Estimates for ideal, clean interfaces

orthorhombic CaAg(010)/rhombohedral Sr₂NBr(101̄1) interface
functional: estimated r2SCAN+rVV10
remark: this method failed a lab check: work of separation
work per unit area to separate the interface into two free surfaces: 0.44 J/m^2

orthorhombic Cu₃Ge(001)/cubic GeTe(100) interface
functional: estimated r2SCAN+rVV10
remark: this method failed a lab check: work of separation
work per unit area to separate the interface into two free surfaces: 1.26 J/m^2

cubic YP(100)/orthorhombic RbO(001) interface
functional: estimated r2SCAN+rVV10
remark: this method failed a lab check: work of separation
work per unit area to separate the interface into two free surfaces: 0.25 J/m^2

trigonal Ti₃O(0001)/cubic MgPd(100) interface
functional: estimated r2SCAN+rVV10
work per unit area to separate the interface into two free surfaces: 4.29 J/m^2

rhombohedral PdCoO₂(0001)/tetragonal NbPd₃(001) interface
functional: estimated r2SCAN+rVV10
work per unit area to separate the interface into two free surfaces: 5.57 J/m^2

cubic ScAl₃(100)/cubic CoAl(110) interface
functional: estimated r2SCAN+rVV10
work per unit area to separate the interface into two free surfaces: 3.58 J/m^2

I41/amd MoB(001) on P4/mmm Sr2Nb5O9(001)
functional: estimated r2SCAN+rVV10
work per unit area to separate the interface into two free surfaces: 1.68 J/m^2

B2 NdZn(100)/triclinic Mg₂V₂O₇(001) interface
functional: estimated r2SCAN+rVV10
remark: this method failed a lab check: work of separation
work per unit area to separate the interface into two free surfaces: 1.68 J/m^2

cubic Sc₃InN(110)/cubic SrTiO₃(110) interface
functional: estimated r2SCAN+rVV10
remark: this method failed a lab check: work of separation
work per unit area to separate the interface into two free surfaces: 1.93 J/m^2

Pnma PtSi(101) on I4/mmm Pt2Si(100)
functional: estimated r2SCAN+rVV10
work per unit area to separate the interface into two free surfaces: 2.72 J/m^2

face-centered cubic Ni(111)/hexagonal GaS(0001) interface
functional: estimated r2SCAN+rVV10
remark: this method failed a lab check: work of separation
work per unit area to separate the interface into two free surfaces: 0.99 J/m^2

tetragonal Sn(101)/tetragonal MoB(001) interface
functional: estimated r2SCAN+rVV10
work per unit area to separate the interface into two free surfaces: 2.26 J/m^2

P4/mbm V3B2(201) on Fm-3m Co2FeAl(100)
functional: estimated r2SCAN+rVV10
work per unit area to separate the interface into two free surfaces: 4.81 J/m^2

trigonal V₆C₅(0001)/L12 ThRh₃(111) interface
functional: estimated r2SCAN+rVV10
work per unit area to separate the interface into two free surfaces: 4.83 J/m^2

trigonal CuScS₂(112̄0)/orthorhombic Cs₂P₃(111) interface
functional: estimated r2SCAN+rVV10
work per unit area to separate the interface into two free surfaces: 0.54 J/m^2

orthorhombic Y₃Ge₅(011)/cubic LaCd(100) interface
functional: estimated r2SCAN+rVV10
work per unit area to separate the interface into two free surfaces: 2.82 J/m^2

P63/mmc Tc(0001) on P63/mmc ScTe(10-11)
functional: estimated r2SCAN+rVV10
work per unit area to separate the interface into two free surfaces: 2.98 J/m^2

orthorhombic CoGe₂(201)/face-centered cubic Pd(110) interface
functional: estimated r2SCAN+rVV10
work per unit area to separate the interface into two free surfaces: 3.77 J/m^2

face-centered cubic Au(110)/D88 Ti₅Si₃(101̄0) interface
functional: estimated r2SCAN+rVV10
work per unit area to separate the interface into two free surfaces: 3.7 J/m^2

trigonal CaI₂(0001)/MoSi2-type OsAl₂(001) interface
functional: estimated r2SCAN+rVV10
work per unit area to separate the interface into two free surfaces: 0.22 J/m^2

Co(0001)/TaN-ended TaN(112̄1) (ε-TaN type) interface
functional: estimated r2SCAN+rVV10
remark: this method has passed no lab check, and failed one on pairs that react
reversible work per unit area to separate the interface into two free surfaces: 3.49 J/m^2

Cmcm ScSi(001) on Fd-3m PrPt2(111)
functional: estimated r2SCAN+rVV10
work per unit area to separate the interface into two free surfaces: 2.83 J/m^2

tetragonal InGaAs₂(100) [zincblende (110)]/orthorhombic Sr₃GeO(100) interface
functional: estimated r2SCAN+rVV10
work per unit area to separate the interface into two free surfaces: 1.17 J/m^2

orthorhombic TiSi(001)/α-Li₃N(101̄0) interface
functional: estimated r2SCAN+rVV10
remark: this method failed a lab check: work of separation
work per unit area to separate the interface into two free surfaces: 1.83 J/m^2